Within ML-r2SCAN, Ba₂Er₂Cu₂Ir₂S₉ in P4mm is found to have an electron band mass of 0.5 mₑ. SrGa₂Te₄(010) [Cccm] covered by Co₂MnAl(111) [Fm3̄m] was studied in ML-r2SCAN+rVV10 (remark: this method failed a lab check), where its interface separation energy equals 1.5 J m-2.